Estimated by a model fitted to DFT

ML-DFT-HSE06 gives interstitial Be next to interstitial H in zinc-blende SiGe (F-43m) (an ordered alloy) (remark: shallow levels aren't counted) a transition level above valence band (+1/-1) of 0.92 eV.
ML-DFT-HSE06 predicts that a defect pair of the Mo vacancy and substitutional Ga on the Mo site in 2H-MoS2 has a binding energy (positive if they attract) (between neutral defects) of 1.29 eV.
ML-predicted DFT-r2SCAN predicts that diffusion of interstitial B in wurtzite AlN (charge state +1) has a migration barrier of 1.24 eV.
ML-estimated DFT-HSE06 gives a defect pair of substitutional Si on the W site and substitutional Re on the W site in 2H-WSe2 (P6_3/mmc) a binding energy (positive if they attract) (Re_W(+1) + Si_W(-2) → Re_W–Si_W(-1)) of 0.8 eV.
ML-DFT-HSE06 gives a defect pair of substitutional W on the Hf site and substitutional Se on the O site in monoclinic HfO2 (P2_1/c) (remark: shallow levels aren't counted) a transition level above valence band (-3/-4) of 5.64 eV.
estimated DFT-HSE06 gives a defect pair of substitutional O on the N site and antisite N on the Ga sublattice in wurtzite GaN a binding energy (positive if they attract) (between neutral defects) of 2.42 eV.
surrogate DFT-r2SCAN predicts that Mo migration by the interstitial mechanism in Al2O3 (R-3c) (corundum, charge +6) has a migration barrier of 4.87 eV.
surrogate DFT-HSE06 gives a defect pair of Fe in an interstitial position and a substitutional S atom in diamond-cubic Ge (Fd-3m) a binding energy (positive if they attract) (between neutral defects) of 0.87 eV.